Estimates, from a fitted model

For each compound: ML-estimated formation enthalpy [eV/atom]; ML-estimated thermal conductivity [W/(m K)]; ML-estimated average atomic volume [Å³]; ML-estimated coefficient of linear thermal expansion [10⁻⁶/K]; ML-estimated melting point [K]
Ca2ZnGaSb3: -0.68 1.5 27.1 15 1192
YTl3Te2O10: -1.62 1.3 15.60 13 1257
RbBrO2F2: -1.16 0.70 18.51 52 484
Ti0.75Lu0.25H1.5: -0.51 16 8.97 12 1411
YbF₅: -2.87 1.8 14.58 21 593
CuP (P6₃/mmc, hexagonal): -0.12 25 14.91 14 968
CdBr2O6: -0.33 1.7 15.61 33 617
BeSi₀.₁H₁.₄: -0.05 15 8.27 19 749
GdBiO₃: -2.51 1.5 15.58 11 1687
Ge₂C: 0.23 70 14.89 5.6 1393
Pd₅Sb₃ (Pnma, orthorhombic): -0.51 14 17.75 15 1193
LiAu: -0.48 90 15.13 29 1096
TiCo2B: -0.58 35 10.34 9 1872
HoTeI: -1.58 1.5 37.3 17 1551
KGaBr4: -1.43 0.62 34.3 32 565
Ca₂Ru₇O₂₀: -1.38 5.8 11.27 8 1466
Rb₁.₉₂Cs₀.₀₈SiF₆: -3.38 1.4 16.92 34 771
Cs₄CaBr₆: -2.19 0.52 41.3 40 971
Ca₂Ti(ZrO₄)₂: -3.55 2.1 12.48 10 2117
YLa₂OF₇: -4.39 2.5 14.33 14 1745
Cu8SiTe6 (F-43m): -0.16 1.2 21.6 14 1166
CsNBa₄ (Pnma, orthorhombic): -0.30 0.73 54.6 31 735
La₂H₂C₅N₆: -0.50 3.5 13.21 14 1033
SrNi₅ (P6/mmm, hexagonal): -0.09 36 14.45 13 1552